According to ML-r²SCAN, HfTiRh (space group P4/nmm) has a mean acoustic wave velocity of 2.9 km s⁻¹.
At the ML-r2SCAN+rVV10 level, SrCuBiTe2Se (space group Cmcm) shows a mean acoustic wave velocity of 2.1 km s⁻¹.